## Zn2CuIr3Au6 (No. 227)
ML-r²SCAN results
G: 37.3 GPa